| Crystal | Space group | Theory | Elastic constant (C11) [GPa] |
|---|---|---|---|
| Sc₂Pd₃Cu₂ | C2/m | ML-DFT-r2SCAN | 190 |
| AgInSe2 | I-42d | ML-r2SCAN+rVV10 | 64 |
| Er₂₁Nb₄Ru₁₅Au₂₁ | Cmcm | ML-DFT-r2SCAN | 189 |
| MnAs₂Pd₃Rh₂F₂ | I4₁md | ML-DFT-r2SCAN | 196 |
| CoGa₄ | Cmmm | ML-DFT-r2SCAN | 158 |
| Ti₆Zn₁₉Sb₆Pd₄ | Imm2 | ML-DFT-r2SCAN | 158 |
| Ba₅Sn₅P | P-6m2 | ML-DFT-r2SCAN | 56 |
| Ta₃Nb₂B₆ | Cmmm | ML-DFT-r2SCAN | 593 |
| Sr2Zn2P3 | C2/m | ML-DFT-r2SCAN | 118 |
| Rh3Ti | Cmcm | ML-DFT-r2SCAN | 390 |
| CsCaBi | P4/nmm | ML-r2SCAN+rVV10 | 33 |
| Sr₂ZrPd₄Ga₃ | P-4m2 | ML-DFT-r2SCAN | 112 |